Estimates for ideal, clean interfaces

Nb3Sn(100)/LaPd3(100) was studied in ML-r2SCAN+rVV10, where its ideal work of separation equals 4.2 J m-2.
BaAg5(11-21)/Pt3Si(11-1) was studied in ML-r2SCAN+rVV10, where its ideal work of separation equals 2.4 J m-2.
Within ML-r2SCAN+rVV10, Ba2CaWO6(112)/SrBi2O4(100) is found to have an ideal work of separation of 0.6 J m-2.
Within ML-r2SCAN+rVV10, HoHg(111)/Xe(100) (remark: this method failed a lab check: work of separation) is found to have an ideal work of separation of 0.5 J m-2.
P-3m1 PtSe2(0001) on P21/c Ag2SiS3(10-1) was studied in ML-r2SCAN+rVV10 (remark: this method failed a lab check: work of separation), where its ideal work of separation equals 0.3 J m-2.
Within ML-r2SCAN+rVV10, YZn(111)/Ti2AlC(0001) is found to have an ideal work of separation of 3.2 J m-2.
Within ML-r2SCAN+rVV10, Mo3B2(100)/cubic CdSe(100) (remark: this method failed a lab check: work of separation) is found to have an ideal work of separation of 2.5 J m-2.
Within ML-r2SCAN+rVV10, Im-3m Na(110) on Imma Zn2SnO4(010) [spinel (110)] (remark: this method failed a lab check: work of separation) is found to have an ideal work of separation of 2.3 J m-2.
CaNb2O6(100)/YScO3(001) was studied in ML-r2SCAN+rVV10, where its ideal work of separation equals 1 J m-2.
Within ML-r2SCAN+rVV10, Fm-3m Pt(100) on P-3m1 SiTe2(01-11) is found to have an ideal work of separation of 2.9 J m-2.
Within ML-r2SCAN+rVV10, LiGa(111)/BaO2H2(001) (remark: this method failed a lab check: work of separation) is found to have an ideal work of separation of 0.9 J m-2.
Within ML-r2SCAN+rVV10, PtCoO2(0001)/Ca3BN3(110) (remark: this method failed a lab check: work of separation) is found to have an ideal work of separation of 3.1 J m-2.
Within ML-r2SCAN+rVV10, WP2(010)/rhombohedral Ga2O3(01-12) (remark: this method failed a lab check: work of separation) is found to have an ideal work of separation of 0.8 J m-2.
Within ML-r2SCAN+rVV10, P4/nmm LaOF(101) on Fm-3m Na2S(111) is found to have an ideal work of separation of 0.4 J m-2.
Within ML-r2SCAN+rVV10, Pm-3m ScPd3(100) on Pnma Ir2Si(001) is found to have an ideal work of separation of 3.9 J m-2.
AlN(10-10)/La2O2S(01-11) was studied in ML-r2SCAN+rVV10, where its ideal work of separation equals 1.2 J m-2.
Within ML-r2SCAN+rVV10, PdGe(101)/HfSi2(021) is found to have an ideal work of separation of 2.4 J m-2.
cubic HfO2(110)/AlN(11-20) was studied in ML-r2SCAN+rVV10, where its ideal work of separation equals 2.2 J m-2.
Fm-3m AgBr(100) on I-42d ZnSnAs2(110) was studied in ML-r2SCAN+rVV10, where its ideal work of separation equals 0.8 J m-2.
NaI(110)/ZrCoBi(110) was studied in ML-r2SCAN+rVV10, where its ideal work of separation equals 1.1 J m-2.
Fm-3m MgS(100) on Cmcm La3TaO7(001) was studied in ML-r2SCAN+rVV10, where its ideal work of separation equals 1.2 J m-2.
TaN(11-20) (P-6m2)/YF3(101) was studied in ML-r2SCAN+rVV10 (remark: this method failed a lab check: work of separation), where its ideal work of separation equals 1 J m-2.
Within ML-r2SCAN+rVV10, Hf(0001) on MoN(10−11) (δ-MoN structure) (remark: this method has passed no lab check, and failed one on pairs that react) is found to have an ideal work of separation of 4.7 J m-2.
Pm-3m NiAl(111) on Pca21 HfO2(100) was studied in ML-r2SCAN+rVV10 (remark: this method failed a lab check: work of separation), where its ideal work of separation equals 1.5 J m-2.